Machine-learning estimates, not calculations

At the ML-predicted r2SCAN+rVV10 level, cubic ThRh3 (110) on top of cubic HfRu (110) shows an ideal work of separation (W_sep) of 4.72 J m⁻².
At the ML-predicted r2SCAN+rVV10 level, cubic ScPt3 (100) on top of hexagonal Ti (10-10) shows an ideal work of separation (W_sep) of 5.78 J m⁻².
According to ML-predicted r2SCAN+rVV10, monoclinic BiVO4 (010) on top of trigonal SrSb2O6 (10-12) has an ideal work of separation (W_sep) of 1.06 J m⁻².
At the ML-predicted r2SCAN+rVV10 level, hexagonal WC (11-20) on top of orthorhombic Ni2Si (001) shows an ideal work of separation (W_sep) of 5.07 J m⁻².
According to ML-predicted r2SCAN+rVV10, cubic Ag (110) on top of orthorhombic YF3 (010) (remark: this method failed a lab check: work of separation) has an ideal work of separation (W_sep) of 0.42 J m⁻².
According to ML-predicted r2SCAN+rVV10, orthorhombic V3B4 (001) on top of cubic ErNiSb (110) (remark: this method failed a lab check: work of separation) has an ideal work of separation (W_sep) of 3.05 J m⁻².
According to ML-predicted r2SCAN+rVV10, trigonal TiTe2 (0001) on top of hexagonal ZrTe (10-10) has an ideal work of separation (W_sep) of 0.28 J m⁻².
According to ML-predicted r2SCAN+rVV10, cubic KF (100) on top of HfO2 (110) [Pca21] has an ideal work of separation (W_sep) of 1.24 J m⁻².
At the ML-predicted r2SCAN+rVV10 level, Pm-3m LaMg(100) on Fm-3m ThGe(100) shows an ideal work of separation (W_sep) of 1.75 J m⁻².
According to ML-predicted r2SCAN+rVV10, La (001) on a TaN (110) (rock salt type) substrate (remark: this method has passed no lab check, and failed one on pairs that react) has a separation work of 3.18 J m⁻².
According to ML-predicted r2SCAN+rVV10, orthorhombic TiB (001) on top of cubic Au (100) has an ideal work of separation (W_sep) of 3.5 J m⁻².
At the ML-predicted r2SCAN+rVV10 level, Im-3m Mo(111) on P63/mmc NiSb(0001) shows an ideal work of separation (W_sep) of 3.81 J m⁻².
At the ML-predicted r2SCAN+rVV10 level, R-3m SmSI(0001) on Fm-3m K2PdCl6(111) shows an ideal work of separation (W_sep) of 0.18 J m⁻².
At the ML-predicted r2SCAN+rVV10 level, Fm-3m Cs2TeBr6(111) on R-3m Sb2Te3(0001) shows an ideal work of separation (W_sep) of 0.23 J m⁻².
According to ML-predicted r2SCAN+rVV10, cubic ScAl3 (111) on top of trigonal GaAsO4 (0001) (remark: this method failed a lab check: work of separation) has an ideal work of separation (W_sep) of 2.29 J m⁻².
At the ML-predicted r2SCAN+rVV10 level, Fm-3m Ag(111) on P63/mmc WB2(0001) shows an ideal work of separation (W_sep) of 3.46 J m⁻².
According to ML-predicted r2SCAN+rVV10, hexagonal Tl (10-10) on top of trigonal Li2ZrF6 (10-10) (remark: this method failed a lab check: work of separation) has an ideal work of separation (W_sep) of 0.21 J m⁻².
At the ML-predicted r2SCAN+rVV10 level, Pm-3m YAg(110) on P-6m2 MoC(11-20) shows an ideal work of separation (W_sep) of 3.67 J m⁻².
At the ML-predicted r2SCAN+rVV10 level, hexagonal AgCoO2 (10-10) on top of tetragonal AlInP2 (100) [zincblende (110)] shows an ideal work of separation (W_sep) of 1.37 J m⁻².
According to ML-predicted r2SCAN+rVV10, hexagonal Ho (10-10) on top of cubic CsCl (100) (remark: this method failed a lab check: work of separation) has an ideal work of separation (W_sep) of 0.49 J m⁻².
At the ML-predicted r2SCAN+rVV10 level, hexagonal WB2 (0001) on top of rhombohedral RbHoS2 (0001) (remark: this method failed a lab check: work of separation) shows an ideal work of separation (W_sep) of 0.53 J m⁻².
At the ML-predicted r2SCAN+rVV10 level, tetragonal Pr2O2Te (101) on top of orthorhombic GeS (100) shows an ideal work of separation (W_sep) of 0.46 J m⁻².
At the ML-predicted r2SCAN+rVV10 level, R-3c Ni3C(01-12) on Fm-3m SnTe(111) (remark: this method failed a lab check: work of separation) shows an ideal work of separation (W_sep) of 2.2 J m⁻².
At the ML-predicted r2SCAN+rVV10 level, W (110) on an orthorhombic perovskite-structured CaTiO3 (100) substrate (remark: this method failed a lab check: a work of adhesion's change between two substrates) shows a separation work of 1.96 J m⁻².